Estimates, from a fitted model

compound | ML-estimated dielectric constant
holmium zirconium tantalum oxide HoZrTaO₆: 24.3
K3Bi2Br9: 13.1
InNdP2O8 (I41/amd): 9.4
Cr2Se4O11: 8.1
Rb₃Lu(AsO₄)₂: 9.2
NdMg₂O₂(AsO₄): 11.8
europium titanium niobium oxide EuTiNbO₆: 33.8
strontium gallium oxide Sr₂Ga₂O₅: 11.1
iron manganese oxide FeMnO₃: 18.9
MgAlGeO4(OH): 7.7
Ca2Al2ZnSi2O10: 10.4
Ge(Eu₃O₅)₄: 17.4
Ca₁.₉₂Gd₀.₀₄Ce₀.₀₄MgGe₂O₅.₃₉S₁.₆₁: 10.1
Ba₁.₈₈Ca₀.₁₂InNbLa₀.₀₃₆O₆.₀₅₄: 31.0
Fe₂SO₆: 12.1
SrTaO₂As: 41.1
SrPH₃O₅: 7.3
chromium niobium oxide Cr₂Nb₂O₁₁: 14.1
hexagonal aluminum indium nitride Al₀.₉₄In₀.₀₆N (#186): 9.5
KLa2NbO6: 21.6
KP₃O₈: 5.7
Sr4B3LaO10: 11.2
SrSiOSe2: 9.0
CsAl₃H₆S₂O₁₄: 6.2
trigonal HAgSO₄ (#159): 8.1
DyTiNbO6: 27.0
strontium neodymium niobium oxide SrNd₂Nb₂O₉: 31.5
cubic calcium cadmium oxide Ca₃CdO₄ (#225): 13.0
Zr0.22Ti0.78PbO3 (P4mm): 158
BaGeI₆Se: 9.7
Se₂N₂O: 6.7
tetragonal lead titanium tin oxide PbTi₀.₆₅Sn₀.₃₅O₃ (#99): 590